Calculated results with some random noise added

{"compound": "α-quartz SiO2", "system": "complex of an As_Si substitution and a vacant Si site", "method": "approximate HSE06", "remark": "As_Si–v_Si(-3) may not be converged; As_Si–v_Si(-5) can rearrange into a lower defect; the host may rearrange around As_Si–v_Si(-5); As_Si–v_Si(-5) may not be converged", "-3/-5 ionization level above the VBM [eV]": 6.56}
{"compound": "monoclinic HfO2", "space_group": "P21/c", "system": "tungsten in place of one hafnium atom paired with a H_i interstitial", "method": "approximate HSE06", "binding energy (positive if they attract) (W_Hf(0) + H_i(+1) → W_Hf–H_i(+1)) [eV]": 0.25}
{"compound": "alpha-GaN", "system": "complex of C in place of one Ga atom and a Sn_Ga substitution", "method": "approximate HSE06", "binding energy (positive if they attract) (between neutral defects) [eV]": 1.38}
{"compound": "wurtzite AlN", "system": "Zn atom occupying an Al site beside Si replacing an Al atom", "method": "approximate HSE06", "transition level above valence band (+1/0) [eV]": 0.47}